formula; space group; functional; onset of direct absorption at 10 per μm [eV]
Ba2TeP4; Pnma; ML-r2SCAN shifted to the HSE06 gap; 2.1
Al4Y2Sr2O11; Cmcm, no. 63; ML-r2SCAN+rVV10 shifted to the HSE06 gap; 7.0
ScRhF6; R-3; ML-r2SCAN+U shifted to the HSE06 gap; 5.5
Cs2TeS2; Cmc2_1, no. 36; ML-r2SCAN+rVV10 shifted to the HSE06 gap; 2.6
RbScSe2O8; C2/m, no. 12; ML-r2SCAN shifted to the HSE06 gap; 6.6
RaNi(CO3)2; R-3m; ML-r2SCAN+U shifted to the HSE06 gap; 6.2
BaK2S2O8; R-3m, no. 166; ML-r2SCAN shifted to the HSE06 gap; 8.8
C24H22I6O6; P-1, no. 2; ML-r2SCAN+rVV10 shifted to the HSE06 gap; 3.3
EuTeO5H; P2_1/c, no. 14; ML-r2SCAN shifted to the HSE06 gap; 3.4
GaNi2SbO6; R3, no. 146; ML-r2SCAN+U shifted to the HSE06 gap; 4.6
PbTlO2Br; P2_1/m, no. 11; ML-r2SCAN shifted to the HSE06 gap; 2.8
Gd2GeTeAsAt3; R3m, no. 160; ML-r2SCAN+rVV10 shifted to the HSE06 gap; 1.9
BaAu2F8; P21/c; ML-r2SCAN shifted to the HSE06 gap; 6.0
Mo3U3Tl4O20; P1, no. 1; ML-r2SCAN shifted to the HSE06 gap; 4.2
Sn3Ti2Mg4Sr6H24O32; P-1, no. 2; ML-r2SCAN shifted to the HSE06 gap; 5.8
Sr2CuF6; P2_1/c, no. 14; ML-r2SCAN shifted to the HSE06 gap; 8.1
Ti4Ce3SrO12; Pm, no. 6; ML-r2SCAN+U shifted to the HSE06 gap; 1.5
Ga7Sr6O16F; I-42d, no. 122; ML-r2SCAN shifted to the HSE06 gap; 5.8
ThMo6Se3S5; R3; ML-r2SCAN+rVV10 shifted to the HSE06 gap; 1.9
Bi6NiO20As4; P-1, no. 2; ML-r2SCAN shifted to the HSE06 gap; 5.1
Sc2CaRaH10; I4/mmm, no. 139; ML-r2SCAN shifted to the HSE06 gap; 3.4
Ba2AuO2Ga; P2_1/c, no. 14; ML-r2SCAN+rVV10 shifted to the HSE06 gap; 1.7
Sn2Al3F17; P-1, no. 2; ML-r2SCAN shifted to the HSE06 gap; 8.1
Pb2KAgCl6; R3, no. 146; ML-r2SCAN+rVV10 shifted to the HSE06 gap; 4.6